Compound; Symmetry; Theory; Result
VNpS2; #166; ML-r2SCAN; ρ_calc 7.5 g cm⁻³
WMo3Se8; #187; ML-r²SCAN+rVV10 shifted to the HSE06 gap; predicted absorption threshold measured from the band-gap energy 0.39 eV
LiRhGeF6; #149; ML-r²SCAN shifted to the HSE06 gap; optical birefringence (λ → ∞) 0.013
Hf3MoAl2; #164; ML-r2SCAN; ε′(633 nm) 10
SrV(SO4)2; #148; ML-r²SCAN+U shifted to the HSE06 gap; n(E ⊥ c) at 589 nm 1.7
NaBaCrF6; #149; ML-r²SCAN+U; magnon bandwidth W 0.16 meV
Zr3Os2AuSb3; #44; ML-r2SCAN; Young's modulus of elasticity 174 GPa
Sc2RuZnC; #123; ML-r2SCAN; ε2 at 1.5 eV excluding the intraband (Drude) term 22